Surrogate-model predictions

We ran surrogate HSE06 on a La–N defect pair (La(Hf)–N(i)) in monoclinic HfO2 (remark: shallow levels aren't counted) and found that its (0/−) defect level above the top of the valence band is 2.84 eV.

We ran surrogate HSE06 on a Pt–N defect pair (Pt(Si)–N(i)) in Si-I (remark: shallow levels aren't counted) and found that its (0/−) defect level above the top of the valence band is 0.69 eV.

When a Zr–N defect pair (Zr(Ge)–N(i)) in quartz-type GeO2 is calculated with estimated HSE06 (remark: shallow levels aren't counted), the (−/2−) defect level above the top of the valence band is 4.98 eV.

We ran ML-estimated HSE06 on a vacancy–Co defect pair (V(Si)–Co(i)) in 4H-SiC (space group P6_3mc) (remark: shallow levels aren't counted) and found that its (−/2−) defect level above the top of the valence band is 2.51 eV.

When an As–Cl defect pair (As(Al)–Cl(O)) in corundum (Al2O3) is calculated with ML-predicted HSE06 (remark: shallow levels aren't counted), the (2−/3−) defect level above the top of the valence band is 7.81 eV.

We ran surrogate HSE06 on a K–O defect pair (K(Si)–O(N)) in Si2N2O (space group Cmc2_1) (remark: shallow levels aren't counted) and found that its (2−/3−) defect level above the top of the valence band is 6.54 eV.

We ran ML-HSE06 on the complex formed by an As atom occupying a N lattice site and vanadium at an interstitial site in wurtzite AlN (space group P6_3mc) (remark: shallow levels aren't counted) and found that its (2+/+) defect level above the top of the valence band is 2.78 eV.

When a Ge–Li defect pair (Ge(In)–Li(Zn)) in indium gallium zinc oxide InGaZnO4 (space group P2/m) (alloy in an ordered configuration) is calculated with estimated HSE06 (remark: shallow levels aren't counted), the (+/0) defect level above the top of the valence band is 0.33 eV.

We ran surrogate HSE06 on a N–K defect pair (N(O)–K(i)) in zircon-type HfSiO4 (remark: shallow levels aren't counted) and found that its (+/0) defect level above the top of the valence band is 2.1 eV.

When a pair made of substitutional manganese and interstitial cobalt in diamond (C) is calculated with ML-estimated HSE06 (remark: shallow levels aren't counted), the (+/0) defect level above the top of the valence band is 2.75 eV.

We ran ML-predicted HSE06 on a Cd–Nb defect pair (Cd(Zr)–Nb(Zr)) in monoclinic ZrO2 (remark: shallow levels aren't counted) and found that its (2−/3−) defect level above the top of the valence band is 4.83 eV.

When O on N's site next to W on B's site in BN (space group F-43m) is calculated with ML-HSE06 (remark: shallow levels aren't counted), the (2+/+) defect level above the top of the valence band is 2.98 eV.

We ran surrogate HSE06 on an Al–O defect pair (Al(Si)–O(i)) in alpha-quartz SiO2 (remark: shallow levels aren't counted) and found that its (0/−) defect level above the top of the valence band is 2.78 eV.

We ran ML-predicted HSE06 on a C–Ca defect pair (C(Si)–Ca(Si)) in beta-Si3N4 (space group P6_3/m) (remark: shallow levels aren't counted) and found that its (+/0) defect level above the top of the valence band is 0.64 eV.

We ran surrogate HSE06 on a B–Mn defect pair (B(La)–Mn(La)) in hexagonal La2O3 (remark: shallow levels aren't counted) and found that its (2−/4−) defect level above the top of the valence band is 4.75 eV.

When an As–F defect pair (As(O)–F(i)) in ordered Hf0.5Zr0.5O2 (space group Pc) (alloy in an ordered configuration) is calculated with surrogate HSE06 (remark: shallow levels aren't counted), the (4+/2+) defect level above the top of the valence band is 1.97 eV.

We ran ML-estimated HSE06 on a Mg–W defect pair (Mg(In)–W(Ga)) in CuAu-I ordered In0.5Ga0.5As (alloy in an ordered configuration) (remark: shallow levels aren't counted) and found that its (+/0) defect level above the top of the valence band is 0.45 eV.